Formula & Space group & System & Method & Result \\
\hline
AgMg (110)–BaF₂ (111) interface & - & - & ML-r²SCAN+rVV10 with HSE06 band edges & n-type Schottky barrier 2.24 eV \\
AgCa₂AlO₄ (silver calcium aluminum oxide) & I4̄2m & v_O (q = 0) center, O-rich regime & ML-HSE06 & energy of formation 4.40 eV \\